Compound  Symmetry  Method  Plasmonic quality −ε1/ε2 at 633 nm
Ba3Au2In9  Immm  ML-DFT-r2SCAN  0.27
MnNiGa  I4mm  ML-DFT-r2SCAN  0.08
Y2Ag6Cu  P-3m1, no. 164  ML-DFT-r2SCAN  1.33
Y2MnAl13Fe8  Cmcm, no. 63  ML-DFT-r2SCAN  0.02
Zr6AsPIr  P-62m, no. 189  ML-DFT-r2SCAN  0.11
Tm3Mg3Pd2Cu  P-62m  ML-DFT-r2SCAN  0.63
Mg12Sn6Ag  R-3  ML-DFT-r2SCAN  0.02
Rh7Sb3  C2/m, no. 12  ML-DFT-r2SCAN  0.08
YNiRh  Imma, no. 74  ML-DFT-r2SCAN  0.21
BaNiPd2  R-3m  ML-DFT-r2SCAN  0.08
K3Ba7LiRu3N5  P1  ML-DFT-r2SCAN  0.09
ordered NbW0.5Mo0.5  Immm, no. 71  ML-DFT-r2SCAN  0.14
Sc3RuGa3Si2  P-62m, no. 189  ML-DFT-r2SCAN  0.02
Sr11Ti4Cu5Au12  P4mm  ML-DFT-r2SCAN  0.34
Sc3Ag3Al2  Immm  ML-DFT-r2SCAN  0.21
SrBa6Zn2  C2/m, no. 12  ML-DFT-r2SCAN  0.71
YNiGa5  P4/mmm, no. 123  ML-DFT-r2SCAN  0.06
Ta4W3Ru  Pmmm, no. 47  ML-DFT-r2SCAN  0.11
Ca6PdAl5  Pm, no. 6  ML-DFT-r2SCAN  0.45
Ga2Co6Ir  C2/m, no. 12  ML-DFT-r2SCAN  0.31
Mg2InSnN  P4/mmm, no. 123  ML-DFT-r2SCAN  0.14
Zr3Pt2AuSn3  P-62m  ML-DFT-r2SCAN  0.00
Sc5MgRh4  P4/mmm, no. 123  ML-DFT-r2SCAN  0.43
Ba3Au2In3  Cmcm, no. 63  ML-DFT-r2SCAN  0.17